These calculated values have been blurred a little, so none is exact

formula; symmetry; case; method; result
bulk 2H-tungsten(IV) sulfide; P63/mmc; B interstitial migration, -1 charge state; approximate HSE06; migration barrier (within the (0 0 1) plane) 2.02 eV
bixbyite diindium trioxide; Ia-3; H_i–Mo_In complex; approximate HSE06; binding energy (positive if they attract) (between neutral defects) -0.65 eV